Approximate values: calculated results with some random noise added.

The short answer is that the approximate r2SCAN+rVV10 with HSE06 band edges ΦBp for zircon-type TaBO4(110) with a TiSi2(001) [Cmcm] overlayer (remark: this method failed a lab check: a barrier's change between two metals on one substrate) is about 4.75 eV.
As for a F vacancy (VF) in cubic CaF2 (No. 225), the charge-state transition level (0/−1) referenced to the VBM with approximate r2SCAN comes out at 7.87 eV.
For a vertical MoxW1−xSe2 (x = 0.5)/MoTe2 heterostructure of monolayers, the approximate r2SCAN+rVV10 with HSE06 band edges conduction band step from the bottom layer to the top layer is about -0.26 eV.
Next is F on O's site next to Hf on Y's site in cubic Y2O3 (Ia-3), where approximate r2SCAN puts the lowest total energy found for defects 4.47 Å apart minus that of the nearest pair in the +2 charge state at about -0.2 eV.
With approximate r2SCAN, the activation energy for diffusion for vacancy-assisted diffusion of substitutional Cu on W sites in W is about 5.66 eV.
